A fitted model's guesses:

| Crystal | Symmetry | Case | Method | Remark | Result |
|---|---|---|---|---|---|
| Ir3PuSi2 | P6/mmm | - | ML-DFT (r2SCAN) | - | interband ε2 (1.5 eV) 24.0 |
| C10H15As5Cu2ErBr2 | P-1 | - | ML-r2SCAN with spin–orbit coupling | - | conduction spin splitting coefficient α 0.0000 eV Å |
| HIZn | Cmmm | - | ML-r2SCAN with spin–orbit coupling | - | valence spin splitting coefficient α 0.0000 eV Å |
| AsBaCsO4 | Pna21 | - | ML-r2SCAN shifted to the HSE06 gap | - | direct absorption at 589 nm 0.0 per μm |
| AgFeNSr2 | P4/mmm | - | ML-DFT (r2SCAN) | - | interband ε2 (1.25 eV) 10.2 |
| Fr3O6Sb2Sm | P-3m1 | - | ML-r2SCAN shifted to the HSE06 gap | - | birefringence at long wavelengths 0.059 |
| LuFeIrSn | F-43m | - | ML-DFT (r2SCAN) | - | net moment 0.000 μB per atom |
| BeHgTe2 | P-4m2 | mercury antisite on the beryllium site (Hg_Be), growth conditions giving the lowest defect formation energy | ML-r2SCAN+rVV10 with HSE06 band edges | further charges may be stable | formation energy with Fermi level at valence band top (charge +2) 0.89 eV |
| Fe2In2NiO12Sr3 | P-3 | - | ML-r2SCAN+U | - | interband ε2 (5 eV) 1.78 |
| CaMg6Si2 | P4/mmm | - | ML-DFT (r2SCAN) | - | interband ε2 (1.25 eV) 30.4 |
| NbV2Zn | P2/m | - | ML-DFT (r2SCAN) | - | interband ε2 (1.25 eV) 38.7 |
| strontium chlorapatite (ClO12P3Sr5) | - | T/K = 300 | ML-DFT (r2SCAN) | - | median speed (heat carriers) 2.82 km/s |
| Ba3Co10O17 | R-3m | - | ML-r2SCAN+rVV10 | - | largest atomic moment 2.50 μB |
| B2HfO9Ti3 | P21/c | - | ML-DFT (r2SCAN) | - | hydrostatic bulk modulus 193 GPa |
| ScCoMo2N6F5 | P21/m | - | ML-hybrid DFT (HSE06) | - | reflectance below the gap 0.101 |
| HfNi7Si2 | I4/mmm | - | ML-DFT (r2SCAN) | - | longitudinal sound speed 5.80 km/s |